Machine-learning estimates for materials that may not exist (not simulated directly).

| Formula | Symmetry | Functional | Splitting between the top valence band and the next same-spin band [eV] |
|---|---|---|---|
| Rb2Cu(SiO3)2 | C2/m, #12 | ML-r2SCAN | 0.469 |
| Sr3Mn2ZrO9 | P-3m1, #164 | ML-r2SCAN+U | 0.000 |
| Fr3Mn3V3Mo3F26 | Imma | ML-r2SCAN+U | 0.018 |
| NaSrTl2Ru2F12 | Pna21 | ML-r2SCAN | 0.001 |
| Ni3Fe4(AsO4)6 | P-1, #2 | ML-r2SCAN+U | 0.018 |
| Ba2Co2O5 | Pnma, #62 | ML-r2SCAN+U | 0.002 |
| MgZrMn4Sn3Ge3O18 | Pm, #6 | ML-r2SCAN+U | 0.082 |
| Na2CuP2O7 | C2/c, #15 | ML-r2SCAN | 0.007 |
| NaMnOF2 | Cmcm, #63 | ML-r2SCAN+U | 0.058 |
| Al4TlCr4In3O24 | Cc, #9 | ML-r2SCAN | 0.005 |
| BaCr4Sb2O12 | I4/m, #87 | ML-r2SCAN+U | 0.011 |
| Ni3In4(PO4)6 | P-1, #2 | ML-r2SCAN+U | 0.041 |